Sn7Si25 (P1), N on Sn's site
functional: ML-r2SCAN with HSE06 band edges
remark: further charges may be stable
(0/-1) acceptor level above the valence band: 0.56 eV

NbS4 (C2/c, monoclinic), Cu at an interstitial site
functional: ML-r2SCAN+rVV10 with HSE06 band edges
remark: further charges may be stable
(0/-1) acceptor level above the valence band: 1.02 eV

Al2GeSe (I-42d, tetragonal), substitutional vanadium on the Al site
functional: ML-DD-RSH-CAM
remark: further charges may be stable
(0/-1) acceptor level above the valence band: 1.51 eV

MgGeN2 (I-42d), Co on Mg's site
functional: ML-HSE06
remark: further charges may be stable
(0/-1) acceptor level above the valence band: 3.74 eV

RbDyO2 (R-3m), N on O's site
functional: ML-HSE06
remark: further charges may be stable; 4f levels left out
(0/-1) acceptor level above the valence band: 2.41 eV

Cs3PdO2 (Pnnm), O vacancy
functional: ML-r2SCAN with HSE06 band edges
remark: further charges may be stable
(0/-1) acceptor level above the valence band: 1.44 eV

Ge5Te4Se (Imm2, orthorhombic), Te vacancy
functional: ML-DD-RSH-CAM
remark: further charges may be stable
(0/-1) acceptor level above the valence band: 0.00 eV

Y2O3 (Pnma, orthorhombic), substitutional N on the O site
functional: ML-HSE06
remark: further charges may be stable
(0/-1) acceptor level above the valence band: 2.15 eV